* V2S5 in Pm: ML-r2SCAN+rVV10 lead of parallel spins over the best other order -13 meV per magnetic atom
* Bi2Ni3Sr2Br3F25 in P6_3, 300 K: ML-r²SCAN lattice thermal conductivity 0.70 W/(m K)
* film of Tl(0001) on Sr-ended SrHfO3(101): ML-r2SCAN+rVV10 (remark: this method failed a lab check) contact angle 73 degrees
* MgLiCs3S2I2 in I-4m2: ML-r2SCAN+rVV10 cohesive energy 3.19 eV/atom
* GaIr2Sc2 in Immm: ML-r²SCAN reflectance (450 nm) 44.0 %
* PtCr2BeO in P4/mmm: ML-r²SCAN permittivity at 633 nm (ε2) 19.0
* In2TlO4Cl in P4/mmm: ML-r2SCAN + spin-orbit coupling valence spin splitting 0.00 meV
* CoSnP in Pmn21: ML-r²SCAN volume 16.4 Å³/atom